According to ML-r²SCAN, YLuH2O2 (P-4m2) (temperature: 300) has a direction-averaged phonon thermal conductivity of the isotopically pure crystal at 300 K from the Boltzmann transport equation with r2SCAN of 19.5 W m⁻¹ K⁻¹. According to ML-r2SCAN+rVV10 with HSE06 band edges, Fm-3m Al(111) on P21/c NdCuS2(110) (remark: this method failed a lab check; 4f levels left out) has a barrier height Φ_Bn of 0.65 eV. According to ML-r²SCAN, the (210) surface of Zr4GaSb (P4/mcc) has a work function φ of 3.84 eV. According to ML-r²SCAN, amorphous Ge–Se–S (36 at.% Ge, 46 at.% Se and 18 at.% S) (remark: a learned potential made the glass) has a dielectric constant κ (static) of 8.9. At the ML-r²SCAN level, a (102)-oriented Na3RhHg2 surface (Pnma) shows a work function φ of 2.70 eV. At the ML-r2SCAN with HSE06 band edges level, the AlGaN2(0001)–LaRh2 interface (remark: this method failed a lab check) shows a barrier height Φ_Bn of 1.37 eV. According to ML-r²SCAN, a (110)-oriented GaZn2 surface (Imma) has a work function φ of 4.24 eV. At the ML-PBE0 level, BaSnSiO3(CRe2) (R3c) shows a clamped-ion dielectric permittivity ε(∞) of 7.40. At the ML-r²SCAN level, a (101)-oriented BiNb2O7 surface (Pc) shows a γ_surf of 0.70 J m-2. According to ML-r2SCAN with HSE06 band edges, a substitutional Al impurity at the Mg site in ordered Hg0.5Mg0.5Te (Pna21) (remark: further charges may be stable) has a (1+/0) thermodynamic transition level above the valence band edge of 1.64 eV. At the ML-HSE06+SOC level, an In0.625Ga0.375As/Al0.8125Ga0.1875As heterostructure, (001) orientation, at the in-plane lattice constant of InAs (remark: this method failed a lab check) shows a valence-band edge of In0.625Ga0.375As above that of Al0.8125Ga0.1875As of 0.20 eV. At the ML-r²SCAN level, a (212)-oriented TiAuIn2 surface (P4/mmm) shows a work function φ of 4.21 eV. At the ML-r²SCAN level, IrW on amorphous Al2O3 (remark: a learned potential made the glass; this method failed a lab check) shows an eWF of 4.47 eV. At the ML-r²SCAN level, a (411)-oriented Ta3W4C3 surface (I4/mmm) shows a work function φ of 4.12 eV. According to ML-HSE06+SOC, an AlP0.75Sb0.25/Ge heterostructure, (001) orientation, at the in-plane lattice constant of GaAs (remark: this method failed a lab check) has a conduction-band edge of Ge above that of AlP0.75Sb0.25 of 0.25 eV. At the ML-r2SCAN on a learned potential's paths level, Y vacancy diffusion in Y3Ag2Ga (P4/mmm) (path: the easiest) shows a migration barrier of 0.73 eV.